Rough figures, taken from calculations and perturbed at random

ferroelectric orthorhombic HfO2, Si on the Hf sublattice as a nearest neighbour of one O atom in an interstitial position | approximate HSE06 | charge transition level (0/-2) below the conduction band minimum: 3.78 eV
monoclinic ZrO2, Ge_Zr substitutional defect and Sc substituting for Zr on neighbouring sites | approximate HSE06 | depth of the 0/-1 level below the CBM: 3.9 eV